{"formula": "non-crystalline Te53Sb20Ge14Ag13", "xc": "ML-r²SCAN+rVV10", "remark": "a learned potential made the glass", "ΔEf [eV atom⁻¹]": 0.0}
{"formula": "non-crystalline In80N20 (mass density 2.263 g cm⁻³)", "xc": "ML-r2SCAN", "remark": "a learned potential made the glass", "εs": 22}
{"formula": "Au8ZnAl2", "sg": "P-1", "xc": "ML-r2SCAN", "ΔHf [eV atom⁻¹]": -0.2}
{"formula": "(10-11)-oriented rhombohedral CoIn3Pd10Rh2Sn6 surface", "sg": "R-3m", "xc": "ML-r2SCAN", "electron work function [eV]": 4.5}
{"formula": "In6Ga7", "sg": "R-3m", "case": "(40-41) surface", "xc": "ML-r2SCAN", "electron work function [eV]": 4.0}
{"formula": "triclinic FeLaLi2Mg5N6", "sg": "P1", "xc": "ML-r²SCAN+rVV10", "G-modulus [GPa]": 74}
{"formula": "monoclinic CoCuSe4", "sg": "P21/c", "xc": "ML-PBEsol", "estimated energy gap [eV]": 0.0}
{"formula": "orthorhombic AgKNpS3", "sg": "Cmcm", "case": "evaluated at temperature T = 300 K", "xc": "ML-r2SCAN", "isotopically pure lattice thermal conductivity [W m⁻¹ K⁻¹]": 2.0}